Estimated by a model fitted to DFT

We ran ML-r2SCAN+rVV10 on a c-BN(110)/RbHoO2(10-14) junction and found that its work of separation is 1 J/m². We ran ML-r2SCAN+rVV10 on P63/m Nb3Se4(10-10) on P6222 NbGe2(10-10) and found that its work of separation is 2.1 J/m².